Approximate values from a learned model for known or invented materials (not first-principles results).

[ML-DFT (r2SCAN)] strontium yttrium osmium oxide (Sr2YOsO6) (I4/m, tetragonal): stiffness coefficient c33 = 278 GPa
[ML-DFT (r2SCAN)] intermetallic Sr3Ni7Ga2 (R-3m, rhombohedral): stiffness coefficient c33 = 156 GPa
[ML-DFT (r2SCAN)] Ba2Ir4Ge3Sb (P-4m2, tetragonal): stiffness coefficient c33 = 165 GPa
[ML-DFT (r2SCAN)] Te3VPt2Zn3 (P-62m, hexagonal): stiffness coefficient c33 = 128 GPa
[ML-r2SCAN+rVV10] MgCd2Se3 (Cc): stiffness coefficient c33 = 78 GPa
[ML-DFT (r2SCAN)] Sc4GaN2S (P-6m2): stiffness coefficient c33 = 254 GPa
[ML-DFT (r2SCAN)] intermetallic V3Hg4Mo3Au2 (Ama2, orthorhombic): stiffness coefficient c33 = 182 GPa
[ML-DFT (r2SCAN)] BaCu(TeO3)2 (C2/c): stiffness coefficient c33 = 80 GPa
[ML-r2SCAN+U] zinc iron tin oxide (Zn6Fe9Sn5O25) (R3, rhombohedral): stiffness coefficient c33 = 209 GPa
[ML-DFT (r2SCAN)] Ca6Cr2Sn4Hg2O21 (P-1, triclinic): stiffness coefficient c33 = 229 GPa
[ML-DFT (r2SCAN)] Ni2Ru3Ir4 (C2/m): stiffness coefficient c33 = 556 GPa
[ML-r2SCAN+rVV10] ordered Hg0.75Zn0.25Se (I-42m, tetragonal): stiffness coefficient c33 = 70 GPa
[ML-DFT (r2SCAN)] nickel zinc carbide (Ni6Zn2C) (P4/mmm, tetragonal): stiffness coefficient c33 = 293 GPa
[ML-DFT (r2SCAN)] ordered CaAu2Zn1.5Mg0.5 (P-4m2, tetragonal): stiffness coefficient c33 = 99 GPa
[ML-DFT (r2SCAN)] magnesium zirconium germanide (MgZr2Ge3) (Cmmm, orthorhombic): stiffness coefficient c33 = 161 GPa
[ML-DFT (r2SCAN)] intermetallic Mg3NiPd2Ga3 (P-62m, hexagonal): stiffness coefficient c33 = 110 GPa
[ML-DFT (r2SCAN)] Mo2Co2Pd (P4/mbm): stiffness coefficient c33 = 362 GPa
[ML-DFT (r2SCAN)] Y2Hf3Sc3Co6Pd4 (P-62m, hexagonal): stiffness coefficient c33 = 164 GPa
[ML-DFT (r2SCAN)] titanium hydride (TiH3) (P-3c1, trigonal): stiffness coefficient c33 = 224 GPa
[ML-DFT (r2SCAN)] AsPPdPt (I-4, tetragonal): stiffness coefficient c33 = 221 GPa
[ML-DFT (r2SCAN)] intermetallic Ba3Ti2Mn2Pd8 (C2/c, monoclinic): stiffness coefficient c33 = 115 GPa
[ML-DFT (r2SCAN)] bismuth selenide (Bi7Se11) (R-3m, rhombohedral): stiffness coefficient c33 = 37 GPa
[ML-DFT (r2SCAN)] Zr3ZnIn3As4Au14 (R-3m, rhombohedral): stiffness coefficient c33 = 151 GPa
[ML-DFT (r2SCAN)] intermetallic Zr5Ta2Al6Ni2 (Pm, monoclinic): stiffness coefficient c33 = 236 GPa
[ML-r2SCAN+rVV10] GeO (P4/nmm, tetragonal): stiffness coefficient c33 = 38 GPa
[ML-DFT (r2SCAN)] F7As3O15 (P1, triclinic): stiffness coefficient c33 = 38 GPa
[ML-r2SCAN+rVV10] Rb3Br2Cl (P4/mmm, tetragonal): stiffness coefficient c33 = 30 GPa
[ML-DFT (r2SCAN)] rhodium nickel indium carbide (RhNi2InC) (P4/mmm, tetragonal): stiffness coefficient c33 = 360 GPa
[ML-DFT (r2SCAN)] Ti2Ga2CoRhGe2 (P-4m2, tetragonal): stiffness coefficient c33 = 210 GPa
[ML-DFT (r2SCAN)] intermetallic ZrTiIr (Imma, orthorhombic): stiffness coefficient c33 = 294 GPa
[ML-r2SCAN+U] AsTiV2O6 (R3): stiffness coefficient c33 = 196 GPa
[ML-DFT (r2SCAN)] strontium palladium antimonide (SrPd3Sb) (Imma, orthorhombic): stiffness coefficient c33 = 123 GPa